# Surrogate-model predictions for materials that may not exist (not simulated directly)

We ran ML-r2SCAN on AuMnPt₂ (space group I4/mmm, #139) and found that its imaginary dielectric function ε2 (interband only) at 3 eV is 15.6.

When AuH₁₀C₁₀P₂O₂I (space group C2, #5) is calculated with ML-r2SCAN and r2SCAN+rVV10, the below-bandgap Fresnel reflectance is 0.091.